Machine-learning estimates, not calculations

| Crystal | Case | Theory | Remark | Charge-state transition level (+/0) referenced to the VBM [eV] |
|---|---|---|---|---|
| MgO | complex formed by an oxygen-site vacancy and the vanadium interstitial | ML-estimated HSE06 | shallow levels aren't counted | 5.55 |